Output of a DFT surrogate for possibly hypothetical materials:

formula, symmetry, method, remark, result
Fe7Zr5O18 (iron zirconium oxide), P1, ML-r2SCAN+U, without LO-TO splitting, highest zone-center phonon 692 cm⁻¹
amorphous Al35Si34Ca31 oxide, -, ML-r2SCAN+rVV10, a learned potential made the glass, Young's modulus 83 GPa
amorphous S53Te25Al12Ge10, -, ML-r2SCAN+D3, a learned potential made the glass, formation energy -0.32 eV/atom
tetragonal ZrO2 (100) with a PtCoO2 (0001) overlayer, -, ML-r2SCAN+rVV10 with HSE06 band edges, this method failed a lab check, electron barrier 2.08 eV